Estimates for ideal, clean interfaces

With surrogate r2SCAN+rVV10, we obtain for Au$_2$O$_3$(110) (Fdd2) with a FeB(210) (Pnma) overlayer (remark: this method failed a lab check: work of separation) a work of separation of 3.95 J/m^2.
With surrogate r2SCAN+rVV10, we obtain for Fm-3m AgBr(100) on Pm-3m UO3(100) a work of separation of 0.47 J/m^2.
Calculations on Rb$_2$O(111) (Fm-3m) with a WSi$_2$(101) (I4/mmm) overlayer with surrogate r2SCAN+rVV10 (remark: this method failed a lab check: work of separation) yield a work of separation of 0.77 J/m^2.
Calculations on Bi$_2$OS$_2$(001) (P4/nmm) with a Fe(110) (Im-3m) overlayer with surrogate r2SCAN+rVV10 (remark: this method failed a lab check: work of separation) yield a work of separation of 2.23 J/m^2.
With surrogate r2SCAN+rVV10, we obtain for TaC(100) (Fm-3m) with a Co$_2$FeAl(100) (Fm-3m) overlayer a work of separation of 3.14 J/m^2.
Calculations on Fm-3m Ni(100) on P63/mmc CaIn2P2(0001) with surrogate r2SCAN+rVV10 (remark: this method failed a lab check: work of separation) yield a work of separation of 2.51 J/m^2.
Calculations on Rh(111) on La-ended La2SiO5(010) (X1 oxyorthosilicate structure) with surrogate r2SCAN+rVV10 (remark: this method failed a lab check: a work of adhesion's change between two substrates) yield a work of separation of 1.2 J/m^2.
Calculations on ScRh$_3$(110) (Pm-3m) with a Ru(10-10) (P6$_3$/mmc) overlayer with surrogate r2SCAN+rVV10 yield a work of separation of 4.6 J/m^2.